Estimates, from a fitted model

For each compound: ML-estimated band gap [electronvolts]; ML-estimated high-frequency dielectric constant; ML-estimated energy of formation [eV/atom]
Al1 Ga1 I4 Tl2 (I4/mcm) is 2.4 6.0 -0.63
Cs2WO3.2Cl2.8 is 4.0 2.72 -2.01
Co1 Dy2 O6 Ti1 is 2.0 4.58 -3.21
Zn0.8Cd0.2SiP2 is 2.2 9.2 -0.39
Cd1 Mn3 O4 is 2.6 4.83 -1.82
Ba0.97Sn0.03Nb2O6 is 3.4 4.86 -3.05
AgInTe2O6 is 3.4 4.37 -1.19
Lu0.21Er0.79VO4 is 3.7 3.99 -3.17